## MgMn₅P₃ (No. 63)
ML-DFT (r2SCAN) results
remark: probably metallic, and in good metals electrons carry most of the heat
minimum phonon thermal conductivity: 1.17 W m-1 K-1

## Y₅La₄Pt₄ (No. 87)
ML-DFT (r2SCAN) results
remark: probably metallic, and in good metals electrons carry most of the heat
minimum phonon thermal conductivity: 0.372 W m-1 K-1

## AcAl (No. 141)
ML-DFT (r2SCAN) results
remark: probably metallic, and in good metals electrons carry most of the heat
minimum phonon thermal conductivity: 0.426 W m-1 K-1

## UPtGa5 (P4/mmm)
ML-DFT (r2SCAN) results
remark: probably metallic, and in good metals electrons carry most of the heat
minimum phonon thermal conductivity: 0.735 W m-1 K-1